Estimates, from a fitted model

Columns: ML-estimated direct gap [eV]; ML-estimated formation enthalpy [eV/atom]; ML-estimated bandgap [eV]; ML-estimated Knoop hardness [GPa]; ML-estimated thermal conductivity k [W m⁻¹ K⁻¹]
EuDyCuS3 1.8 -1.93 1.87 2.3 1.4
YPSe 1.0 -1.61 1.12 4.6 2.6
Al0.19In1.81O3 3.6 -2.04 3.52 9 6.9
P8Co2AsGe6In3 1.3 -0.24 1.01 6.8 2.7
Sm2Pt2O7 2.3 -2.21 1.84 12 5.7
Cd0.85Ni0.15O 1.8 -1.29 2.15 5.0 4.1
Sb2H16Au2C4Se7N2 2.5 -0.07 2.05 1.2 1.0
Ba5Si2Te8Se 1.7 -1.40 1.77 1.9 0.69
SmTeCl 1.5 -2.06 1.54 2.1 1.4
CsSrAsS4 (space group Pnma) 3.0 -1.20 2.84 1.2 0.9
Rh0.77Bi1.23S3 0.9 -0.42 0.71 2.0 1.6
CdCu2SiSe4 2.1 -0.48 1.93 2.5 1.4
RbGaBr4 4.8 -1.45 4.54 0.55 0.54
ordered AgInTe1.5Se0.5 0.9 -0.34 0.98 1.2 0.8
BiZrTaO6 3.7 -2.78 3.24 6.1 1.9
V4Cu2Sb2SO18 1.9 -1.87 1.50 6.1 2.5